NiSi₂ (110)/ML GeS contact | ML-r2SCAN+rVV10 with HSE06 band edges (remark: this method failed a lab check) | n-type SBH 1.22 eV
CoSi₂ (111)/ML GeS contact | ML-r2SCAN+rVV10 with HSE06 band edges (remark: this method failed a lab check) | n-type SBH 1.29 eV
Ag (100)/ML Sb₂Te₃ contact | ML-r2SCAN+rVV10 with HSE06 band edges (remark: this method failed a lab check) | n-type SBH -0.30 eV
As (0001)/ML SnS contact | ML-r2SCAN+rVV10 with HSE06 band edges (remark: this method failed a lab check) | n-type SBH 1.24 eV
TaSe₂/ML MoTe₂ contact | ML-r2SCAN+rVV10 with HSE06 band edges (remark: this method failed a lab check) | n-type SBH 1.37 eV
monolayer PtSe2 on Cd(10-10) | ML-r2SCAN+rVV10 with HSE06 band edges (remark: this method failed a lab check) | n-type SBH 0.68 eV
TaS₂/ML MoSe₂ contact | ML-r2SCAN+rVV10 with HSE06 band edges (remark: this method failed a lab check) | n-type SBH 1.77 eV
1T-TaS₂/ML h-BN contact | ML-r2SCAN+rVV10 with HSE06 band edges (remark: this method failed a lab check) | n-type SBH 3.93 eV
Ru (0001)/ML Bi₂Te₃ contact | ML-r2SCAN+rVV10 with HSE06 band edges (remark: this method failed a lab check) | n-type SBH -0.72 eV
Sc (0001)/ML MoTe₂ contact | ML-r2SCAN+rVV10 with HSE06 band edges (remark: this method failed a lab check) | n-type SBH 0.60 eV
CoSi₂ (111)/ML BiOI contact | ML-r2SCAN+rVV10 with HSE06 band edges (remark: this method failed a lab check) | n-type SBH 0.06 eV
Cd (101̄0)/ML arsenene contact | ML-r2SCAN+rVV10 with HSE06 band edges (remark: this method failed a lab check) | n-type SBH 0.61 eV